Surrogate-model predictions

4H-SiC [P63mc], Mg on C's site next to Ti on Si's site by ML-predicted HSE06 (remark: shallow levels aren't counted) => +2/+1 charge-state transition energy above the VBM 0.55 eV